Rough figures, taken from calculations and perturbed at random

monoclinic HfO2, nearest-neighbour pair of substitutional La on the Hf site and Sn on the Hf sublattice by approximate HSE06 (remark: the host may rearrange around La_Hf–Sn_Hf(+1); the host may rearrange around La_Hf(+1)) -> binding energy of the complex formed via La_Hf(+1) + Sn_Hf(0) → La_Hf–Sn_Hf(+1) -0.11 eV